| Formula | Space group | Case | Method | Remark | Result |
|---|---|---|---|---|---|
| Ca8Si16Ir8Ru7Rh | I-4m2 | - | ML-r2SCAN | - | luminous transmittance of a 10 nm thick film 31.3 % |
| Mg1 Sr2 Y2 | I4/mmm, no. 139 | - | ML-r2SCAN | - | unscreened free-carrier plasma energy ħω_p 2.24 eV |
| Ga2 Mg1 Mn9 | P4/mmm, no. 123 | - | ML-r2SCAN | - | shear-wave speed cs 2.85 km s⁻¹ |
| ZrSnF6 | P2/c | - | ML-r²SCAN+rVV10 shifted to the HSE06 gap | - | Δn (long-wavelength limit) 0.056 |
| Ag1 Al5 Se8 | C2, no. 5 | - | ML-r²SCAN+rVV10 | - | single-crystal elastic constant C12 35 GPa |
| Hf5 Mo1 Sb2 | I4/mcm, no. 140 | - | ML-r2SCAN | - | maximum magnetic moment on an individual atom 0.146 Bohr magnetons |
| SnGeOF2 | C2/m | - | ML-r²SCAN+rVV10 and r²SCAN | - | m_pol (holes) 5.3 m_0 |
| As1 Cd1 P1 Sn1 | Cc, no. 9 | T/K = 300 | ML-r²SCAN+rVV10 | - | heat-capacity-weighted anharmonic linewidth (% of frequency) 1.07 |
| tetragonal CaMoO4 (001)/tetragonal CuInS2 (103) heterostructure, coincidence cell 2 | - | - | ML-r²SCAN+rVV10 with HSE06 band edges | - | conduction-band edge of CaMoO4 above that of CuInS2 0.41 eV |
| Ag1 Mg5 | Cm, no. 8 | - | ML-r2SCAN | - | shear-wave speed cs 2.92 km s⁻¹ |
| Ac2 Ag1 Cu1 O2 Te2 | P-4m2, no. 115 | - | ML-r2SCAN | - | bulk modulus divided by modulus of rigidity 2.43 |
| Y2Cu3Al4Si | P-4m2 | - | ML-r2SCAN | - | optical dielectric constant (imaginary part, 633 nm) 19.2 |
| As3 In2 O2 Sc1 | P6_3/mmc, no. 194 | - | ML-r2SCAN | - | reflectance trough wavelength 542 nm |
| Ca6La2Ag3Hg3Sb9 | Cm | - | ML-r2SCAN | - | largest phonon band gap 5 cm^-1 |
| Bi2 Nd2 O12 Ti3 | I4/mmm, no. 139 | - | ML-r2SCAN | - | density of states effective mass of holes 5.1 m_0 |
| Ni3 Pd2 Ta1 | Cmmm, no. 65 | - | ML-r2SCAN | - | optical dielectric constant (imaginary part, 633 nm) 33.5 |
| Ra4BiSbO | I4mm | - | ML-r²SCAN+rVV10 | - | hydrostatic pressure coefficient of the energy gap -39 meV/GPa |
| Bi(0001) on CdF2(110) (fluorite structure) | - | - | ML-r²SCAN+rVV10 | this method failed a lab check | contact angle 41 degrees |
| C1 F7 Ga1 | I4/mcm, no. 140 | - | ML-r²SCAN+rVV10 | - | magnetization M 0.000 Bohr magnetons per atom |
| Nb4 Rh15 Sn1 | P4/mmm, no. 123 | - | ML-r2SCAN | - | L* value 84.3 |
| Au1 Cu2 Hf2 In1 | R3m, no. 160 | - | ML-r2SCAN | - | Im ε_inter at ħω = 5 eV 9.8 |
| Cd4 K1 Sb1 Te3 | I-4c2, no. 120 | - | ML-r²SCAN+rVV10 | - | volume 34.5 Å³/atom |
| In4 La2 Rh5 | C2/m, no. 12 | - | ML-r2SCAN | - | Im ε_inter at ħω = 5 eV 7.24 |
| C14H8Cl2N4O2 | P-1 | - | ML-r²SCAN+SOC | - | valence-band spin-splitting coefficient α 0.0000 eV Å |